Estimated by a model fitted to DFT

Calculations on rhombohedral RhF3(10-14) covered by cubic ZnSe(110) with ML-estimated r²SCAN+rVV10 yield a work per unit area to separate the interface into two free surfaces of 1.54 J/m2.
With ML-estimated r²SCAN+rVV10, we obtain for cubic Nb3Al2C(100) covered by fcc Pt(111) a work per unit area to separate the interface into two free surfaces of 4.91 J/m2.
Calculations on cubic MgPd(111) covered by hexagonal AlB2(0001) with ML-estimated r²SCAN+rVV10 yield a work per unit area to separate the interface into two free surfaces of 3 J/m2.
Calculations on Rh(001)/α-silicon nitride-type Si3N4(0001) with ML-estimated r²SCAN+rVV10 (remark: this method failed its lab check) yield a reversible work per unit area to separate the interface into two free surfaces of 2.57 J/m2.
Calculations on hexagonal YCu5(0001) covered by B2 TiRe(100) with ML-estimated r²SCAN+rVV10 yield a work per unit area to separate the interface into two free surfaces of 4.06 J/m2.
With ML-estimated r²SCAN+rVV10, we obtain for Fm-3m Co2FeAl(110) on I41/amd MoB(001) a work per unit area to separate the interface into two free surfaces of 5.07 J/m2.
With ML-estimated r²SCAN+rVV10, we obtain for α-AlAsO4(0001) covered by trigonal Sc2C(0001) (remark: this method failed a lab check: work of separation) a work per unit area to separate the interface into two free surfaces of 4.27 J/m2.
With ML-estimated r²SCAN+rVV10, we obtain for cubic LaSn3(110) covered by orthorhombic YGe3(001) a work per unit area to separate the interface into two free surfaces of 1.33 J/m2.
With ML-estimated r²SCAN+rVV10, we obtain for cubic LaMg(111) covered by cubic Co2MnGa(110) a work per unit area to separate the interface into two free surfaces of 2.59 J/m2.
Calculations on cubic K2Pt(110) covered by hexagonal Ta2GaC(0001) with ML-estimated r²SCAN+rVV10 (remark: this method failed a lab check: work of separation) yield a work per unit area to separate the interface into two free surfaces of 1.99 J/m2.
Calculations on B2 TbMg(111) covered by cubic DyH2(111) with ML-estimated r²SCAN+rVV10 yield a work per unit area to separate the interface into two free surfaces of 1.39 J/m2.
With ML-estimated r²SCAN+rVV10, we obtain for rhombohedral Bi(0001) covered by trigonal Ag2F(01-11) a work per unit area to separate the interface into two free surfaces of 0.73 J/m2.
Calculations on cementite-type Cr3C(010) covered by Heusler Co2FeSi(111) with ML-estimated r²SCAN+rVV10 yield a work per unit area to separate the interface into two free surfaces of 6.04 J/m2.
Calculations on cubic LuNiSb(100) covered by half-Heusler ZrCoBi(100) with ML-estimated r²SCAN+rVV10 yield a work per unit area to separate the interface into two free surfaces of 2.61 J/m2.
With ML-estimated r²SCAN+rVV10, we obtain for Cmcm CsCuO(100) on F-43m BAs(110) a work per unit area to separate the interface into two free surfaces of 0.54 J/m2.
Calculations on α-Ga(111) covered by rhombohedral As(0001) with ML-estimated r²SCAN+rVV10 yield a work per unit area to separate the interface into two free surfaces of 0.79 J/m2.